However they are worded, all statements below give machine-learned estimates of the named method's results, not calculations or measurements. Some random noise has been added.

Method: ML-estimated r2SCAN meta-GGA; property: bulk-to-interface transfer energy (dopant energy at the best interface site minus that in the semiconductor); structure: the Au_i defect where HfGe2 meets Si (110) (remark: an idealized interface); value: -2.3 eV.
The ML-estimated r2SCAN meta-GGA prediction for the segregation energy of a single Pt interstitial placed at the GdSi (FeB type)-on-Si (110) interface (remark: an idealized interface) is about -3.5 eV.
We report the ML-estimated r2SCAN meta-GGA dopant segregation energy (best interface site relative to the semiconductor interior, negative if the interface is preferred) for one Ni atom in an interstitial position at the K/Si (001) interface (remark: an idealized interface) as about -0.60 eV.
According to ML-estimated r2SCAN meta-GGA, the segregation energy (negative when the best interface site is more stable than a site inside the semiconductor) for one Co atom in an interstitial position at the Si (111) face beneath a layer of CrGe (FeSi type) (remark: an idealized interface) equals -2.2 eV.
